Estimated by a model fitted to DFT

zinc-blende GaSb, vacant Ga site beside C on the Ga site
functional: estimated HSE06
binding energy when E_F lies at mid-gap: 0.82 eV

wurtzite ZnO (P63mc), interstitial Fe atom next to the P_O substitutional defect
functional: ML-HSE06
fixed-charge binding energy for P_O(+1) + Fe_i(+2) → P_O–Fe_i(+3): 0.63 eV

wurtzite AlN, Mo on Al's site next to Ti on Al's site
functional: ML-predicted HSE06
charge-neutral pair binding energy: 0.56 eV

hafnon, HfSiO4, P-on-Si substitution as a nearest neighbour of the N_i defect
functional: estimated HSE06
pair binding energy for a Fermi level at mid-gap: 0.82 eV

diamond-cubic Ge (Fd-3m), Ga on Ge's site next to Mg on Ge's site
functional: surrogate HSE06
binding energy of the complex formed via Ga_Ge(-1) + Mg_Ge(-2) + 3 h⁺ → Ga_Ge–Mg_Ge(0): -0.08 eV

monoclinic HfO2, Se_O-Zr_Hf complex
functional: ML-predicted HSE06
binding energy evaluated at mid-gap: 0.06 eV

zinc-blende InP (F-43m), selenium on the phosphorus site next to zirconium replacing an indium atom
functional: ML-estimated HSE06
complex binding energy with E_F at the conduction band's bottom: -0.38 eV

baddeleyite (ZrO2), As substituting for O with an empty O lattice site as its nearest neighbour
functional: ML-predicted HSE06
complex binding energy, As_O(-1) + v_O(+1) → As_O–v_O(0): 1.09 eV

4H-SiC, single Sr atom replacing C as a nearest neighbour of an interstitial Co atom
functional: surrogate HSE06
binding energy of the pair in charge state -1: 1.85 eV

wurtzite BeO, V_O-Na_i complex
functional: ML-HSE06
binding energy (Fermi level at mid-gap): 1.01 eV

rhombohedral perovskite LaAlO3, first-neighbour pair formed by As occupying one O site and substitutional Re on the La site
functional: ML-estimated HSE06
equilibrium binding energy at the valence band's top: -3.31 eV

zinc-blende SiGe, complex of C in place of one Si atom and a Ga atom occupying a Ge site, an ordered alloy
functional: ML-estimated HSE06
complex binding energy with E_F at mid-gap: 0.24 eV

corundum (Al2O3), Cl_O substitution paired with substitutional Mn on the Al sublattice
functional: ML-HSE06
complex binding energy for total charge +1: 0.55 eV

HfZrO4 (Pc), substitutional Ta on the Hf sublattice beside In at a Hf site, an ordered alloy
functional: ML-estimated HSE06
binding energy for all-neutral constituents: 4.23 eV

α-quartz SiO2 (P3221), Cu_i-Cu_i pair
functional: estimated HSE06
binding energy (positive if they attract) (Cu_i(+1) + Cu_i(+2) → Cu_i–Cu_i(+3)): -1.39 eV

fluorite CeO2, W in place of one Ce atom next to an extra, interstitial Cr atom
functional: estimated HSE06
reaction energy gain for W_Ce(+1) + Cr_i(+1) → W_Ce–Cr_i(+2): 0.9 eV

wurtzite GaN, 1NN complex of S substituting for N with interstitial Be
functional: ML-HSE06
reaction energy gain for S_N(+1) + Be_i(+2) + 2 e⁻ → S_N–Be_i(+1): -0.38 eV

quartz-type GeO2, substitutional zirconium on the germanium sublattice beside substitutional aluminum on the germanium sublattice
functional: ML-estimated HSE06
binding energy at E_F = the conduction band's bottom: -0.04 eV

bixbyite In2O3, nearest-neighbor pair of a Ge atom occupying an In site and Cl replacing an O atom
functional: ML-estimated HSE06
complex binding energy with E_F at the host's own trapped hole's level: -0.34 eV

zircon, ZrSiO4, Mn on the Zr site next to a S atom occupying an O site
functional: surrogate HSE06
binding energy of the pair in charge state -1: 0.82 eV

zinc-blende ZnSe, vacancy of Se next to interstitial K
functional: ML-predicted HSE06
binding energy (positive if they attract) (v_Se(-2) + K_i(+1) → v_Se–K_i(-1)): 1.37 eV

Si-I, defect pair of substitutional palladium and a vanadium interstitial
functional: ML-estimated HSE06
pairing energy (EF at midgap, energy released on pairing): 1.26 eV

β-Ga2O3 (C2/m), C_Ga substitutional defect paired with one Cu atom in an interstitial position at nearest-neighbour distance
functional: ML-HSE06
Fermi-level-dependent binding energy at the conduction band's bottom: 2.48 eV

rutile TiO2, one Mn atom in an interstitial position directly beside F on the O sublattice
functional: surrogate HSE06
fixed-charge binding energy (q = +2): 0.01 eV